Estimates from a network trained on simulations for known or invented materials:

Formula	Functional	Remark	Work of adhesion (at most twice the metal's surface energy) [J/m²]
RuAl(110) on Cu2O(111) (cuprite structure)	ML-r2SCAN+rVV10	this method failed a lab check	2.49
Pd$_2$Si(11$\bar{2}$1)–Ni(111) interface	ML-r2SCAN+rVV10	this method failed a lab check	3.58
RuAl(110) on LiTaO3(10−10) (lithium niobate structure)	ML-r2SCAN+rVV10	this method failed a lab check	1.29
BaO(001)–Pb(001) interface	ML-r2SCAN+rVV10	this method failed a lab check	0.51
LaAlO$_3$(10$\bar{1}$0)–CuZn(110) interface	ML-r2SCAN+rVV10	this method failed a lab check	0.79
Ti-terminated Ti$_3$SiC$_2$(0001)–Cu(001) interface	ML-r2SCAN+rVV10	this method failed a lab check	4.15
BaO(001)–TiN(001) interface	ML-r2SCAN+rVV10	this method failed a lab check	0.79
Y$_2$Si$_2$O$_7$(111)–Ta(110) interface	ML-r2SCAN+rVV10	this method failed a lab check	1.66
corundum-type Al$_2$O$_3$(11$\bar{2}$0)–Rh(111) interface	ML-r2SCAN+rVV10	this method failed a lab check	1.55
Y$_2$Si$_2$O$_7$(110)–Zn(0001) interface	ML-r2SCAN+rVV10	this method failed a lab check	0.63
PbO(001)–Co(0001) interface	ML-r2SCAN+rVV10	this method failed a lab check	0.89
W$_5$Si$_3$(101)–Pd(111) interface	ML-r2SCAN+rVV10	this method failed a lab check	3.71